C4H14Br2N2O [C2/c]
functional: ML-r2SCAN+rVV10
predicted bandgap: 5.08 eV